Machine-learning estimates, not calculations

- Nb3B4 (001) deposited on TiAlN2 (001) [rock salt (100)]: estimated r2SCAN+rVV10 interfacial work of separation 2.96 J/m²
- C2/m AlNbO4(110) on R-3c LaAlO3(11-20): estimated r2SCAN+rVV10 interfacial work of separation 1.92 J/m²
- PbSb2O6 (10-12) deposited on PbTe (100): estimated r2SCAN+rVV10 interfacial work of separation 0.63 J/m²
- Fd-3m LaRu2(110) on Fd-3m Ge(110): estimated r2SCAN+rVV10 (remark: this method failed a lab check: work of separation) interfacial work of separation 3.02 J/m²
- Pm-3m LaPb3(100) on P-3m1 Li2CeP2(0001): estimated r2SCAN+rVV10 (remark: this method failed a lab check: work of separation) interfacial work of separation 0.91 J/m²
- CaPtF6 (11-20) deposited on ThSe2 (001): estimated r2SCAN+rVV10 interfacial work of separation 1.33 J/m²
- Li (111) deposited on PtCoO2 (0001): estimated r2SCAN+rVV10 interfacial work of separation 5.39 J/m²
- TbHg (110) deposited on NaCl (100): estimated r2SCAN+rVV10 (remark: this method failed a lab check: work of separation) interfacial work of separation 0.41 J/m²
- BaNb4O6 (001) deposited on PbClF (001): estimated r2SCAN+rVV10 (remark: this method failed a lab check: work of separation) interfacial work of separation 0.76 J/m²
- Cmcm BaPd(010) on F-43m BeS(110): estimated r2SCAN+rVV10 (remark: this method failed a lab check: work of separation) interfacial work of separation 0.51 J/m²
- Hf5Te4 (110) deposited on ZrRu (110): estimated r2SCAN+rVV10 interfacial work of separation 1.96 J/m²
- Fd-3m LiGa(111) on P-3m1 Rb2PtC2(10-10): estimated r2SCAN+rVV10 (remark: this method failed a lab check: work of separation) interfacial work of separation 0.26 J/m²
- Re (10-10) deposited on OsAl2 (110): estimated r2SCAN+rVV10 (remark: this method failed a lab check: work of separation) interfacial work of separation 4.85 J/m²
- ScB2 (0001) deposited on Ge (100): estimated r2SCAN+rVV10 (remark: this method failed a lab check: work of separation) interfacial work of separation 2.89 J/m²
- Cmcm ScGe2(001) on Pna21 MgGeN2(010): estimated r2SCAN+rVV10 (remark: this method failed a lab check: work of separation) interfacial work of separation 1.78 J/m²
- PbZrO3 (001) deposited on Sr2Nb2O7 (010): estimated r2SCAN+rVV10 interfacial work of separation 1.13 J/m²